Estimated by a model fitted to DFT

formula, theory, remark, work of separation [J/m²]
film of P-3m1 TiSe2(0001) on R-3m Ca2Pt3O8(0001), ML-predicted r2SCAN+rVV10, this method failed a lab check: work of separation, 0.58
I41/a CaMoO4(001) on P21/c TaON(100), ML-predicted r2SCAN+rVV10, -, 1.85
film of Pbam Ru5Si3(010) on Pbca HfO2(010), ML-predicted r2SCAN+rVV10, this method failed a lab check: work of separation, 1.87
film of Fd-3m Bi2Ir2O7(110) on Pm-3m YPt3(110), ML-predicted r2SCAN+rVV10, -, 3.02
Ga(010) deposited on rock salt-type KCl(001), ML-predicted r2SCAN+rVV10, this method failed a lab check: a work of adhesion's change between two substrates, 0.27
film of P4/mmm TiAl(001) on Pm-3n V3Si(110), ML-predicted r2SCAN+rVV10, -, 4.43
Pmc21 AlGaN2(100) [wurtzite (11-20)] on Cmcm MgTi2O5(001), ML-predicted r2SCAN+rVV10, -, 1.51
film of Fm-3m LuS(100) on Fm-3m Co2FeSi(100), ML-predicted r2SCAN+rVV10, -, 3
film of Fm-3m AcH2(110) on Pm-3n Nb3Au(110), ML-predicted r2SCAN+rVV10, -, 2.13
C2/m NbTe2(20-1) on I4/mmm NbPd3(101), ML-predicted r2SCAN+rVV10, -, 2.26
C2/c SrSiO3(10-1) on P-3m1 Ge2Sb2Te5(0001), ML-predicted r2SCAN+rVV10, -, 0.28
film of R-3c NdAlO3(10-14) on P21/c LaTaO4(100), ML-predicted r2SCAN+rVV10, -, 1.63
film of Fm-3m Pt(100) on Ia-3 La2O3(110), ML-predicted r2SCAN+rVV10, this method failed a lab check: work of separation, 1.44
F-43m GaAs(100) on Pnma SrSnO3(101), ML-predicted r2SCAN+rVV10, -, 1.47
film of P-62m NaO(0001) on Fd-3m ZnGa2O4(111), ML-predicted r2SCAN+rVV10, -, 2.15
film of P6/mmm ScB2(10-11) on P63/mmc Dy(10-11), ML-predicted r2SCAN+rVV10, -, 2.7
film of P63/mmc Co(0001) on P213 CoSi(111), ML-predicted r2SCAN+rVV10, -, 3.75
film of P63/mmc C(0001) on P63mc CuI(0001)B, ML-predicted r2SCAN+rVV10, this method failed a lab check: work of separation, 0.22
film of Pm-3m HoTl(100) on Cmcm HfGe2(010), ML-predicted r2SCAN+rVV10, -, 3.28
film of P63/mmc TiSe(10-10) on P-3m1 MgAl2C2(0001), ML-predicted r2SCAN+rVV10, this method failed a lab check: work of separation, 0.54
Pnma PdGe(101) on C2/m Ni3Sn4(100), ML-predicted r2SCAN+rVV10, -, 2.49
film of R-3c Al2O3(0001) on P-3m1 ThCu2P2(0001), ML-predicted r2SCAN+rVV10, -, 0.81
film of C2/m Pt3Si(11-1) on R-3m B13C2(0001), ML-predicted r2SCAN+rVV10, -, 4.42
I4/mmm In(101) on R-3 ZnSnF6(01-12), ML-predicted r2SCAN+rVV10, this method failed a lab check: work of separation, 0.43
Pnma TiSi(110) on Pm-3m HoHg(110), ML-predicted r2SCAN+rVV10, -, 2.5
Cu3Au(111) deposited on C40-type NbSi2(0001), ML-predicted r2SCAN+rVV10, "this method has passed no lab check, and failed one on pairs that react", 3.23
film of P-3m1 BaMg2Sb2(10-11) on P-421m AgYTe2(100), ML-predicted r2SCAN+rVV10, -, 0.34
film of R-3m PtCoO2(01-12) on P42/nmc HfO2(100), ML-predicted r2SCAN+rVV10, this method failed a lab check: work of separation, 1.48
film of P6/mmm HfB2(0001) on F-43m ZnSe(111)B, ML-predicted r2SCAN+rVV10, this method failed a lab check: work of separation, 2.9
Ba(110) on LaAlO3(10−14) (rhombohedral perovskite structure), ML-predicted r2SCAN+rVV10, this method failed a lab check: a work of adhesion's change between two substrates, 0.98
film of Pm-3m YAg(100) on P3121 Te(10-10), ML-predicted r2SCAN+rVV10, this method failed a lab check: work of separation, 3.21
film of Imm2 Cu2SnTe3(010) on P6/mmm AlB2(10-12), ML-predicted r2SCAN+rVV10, -, 1.19